Estimates for ideal, clean interfaces

compound  method  remark  result
C2/m Sb2AsS2(20-1) on I-42d CdSnAs2(100)  estimated r²SCAN+rVV10  -  work per unit area to separate the interface into two free surfaces 0.25 J m⁻²
ferroelectric orthorhombic HfO2(110)/rhombohedral SrZrN2(10-14) junction  estimated r²SCAN+rVV10  -  work per unit area to separate the interface into two free surfaces 2 J m⁻²
YB-terminated YB2(11−21) with a Pb(001) overlayer  estimated r²SCAN+rVV10  this method has passed no lab check, and failed one on pairs that react  reversible work per unit area to separate the interface into two free surfaces 1.3 J m⁻²
Ta(110) on YVO4(100) (zircon structure)  estimated r²SCAN+rVV10  this method failed a lab check: a work of adhesion's change between two substrates  reversible work per unit area to separate the interface into two free surfaces 1.76 J m⁻²
Fm-3m Al(110) on P63/mmc Os(0001)  estimated r²SCAN+rVV10  -  work per unit area to separate the interface into two free surfaces 3.59 J m⁻²
cubic C(111)/tetragonal SrMoO4(001) junction  estimated r²SCAN+rVV10  -  work per unit area to separate the interface into two free surfaces 2.18 J m⁻²
cubic GaSb(100)/PbFCl-type LaSF(001) junction  estimated r²SCAN+rVV10  -  work per unit area to separate the interface into two free surfaces 0.42 J m⁻²
Cmce CoGe2(111) on Pnnm CuSe2(010)  estimated r²SCAN+rVV10  -  work per unit area to separate the interface into two free surfaces 0.98 J m⁻²
tetragonal Pt2Si(100)/orthorhombic Ba2PdF6(100) junction  estimated r²SCAN+rVV10  this method failed a lab check: work of separation  work per unit area to separate the interface into two free surfaces 0.74 J m⁻²
tetragonal VNi3(101)/cubic NaCl(100) junction  estimated r²SCAN+rVV10  this method failed a lab check: work of separation  work per unit area to separate the interface into two free surfaces 0.98 J m⁻²
hexagonal Pd2Ge(10-10)/fcc Cu(100) junction  estimated r²SCAN+rVV10  -  work per unit area to separate the interface into two free surfaces 2.95 J m⁻²
hexagonal BN(0001)/hexagonal Na3P(0001) junction  estimated r²SCAN+rVV10  -  work per unit area to separate the interface into two free surfaces 0.26 J m⁻²
cubic HoTe(100)/B1 LaBi(100) junction  estimated r²SCAN+rVV10  -  work per unit area to separate the interface into two free surfaces 0.75 J m⁻²
trigonal Ag2F(10-10)/tetragonal PdHg(110) junction  estimated r²SCAN+rVV10  -  work per unit area to separate the interface into two free surfaces 1.41 J m⁻²
orthorhombic Cu3Sn(001)/hexagonal ScB2(0001) junction  estimated r²SCAN+rVV10  -  work per unit area to separate the interface into two free surfaces 2.99 J m⁻²
orthorhombic FeSe2(101)/zircon-type TaBO4(110) junction  estimated r²SCAN+rVV10  -  work per unit area to separate the interface into two free surfaces 0.29 J m⁻²